A fitted model's guesses for materials that may not exist (not simulated directly).

Crystal  Space group  System  Method  Ionization potential [eV]
NaCaPbInSe$_{4}$  Imma, #74  (211) slab  ML-r2SCAN  4.90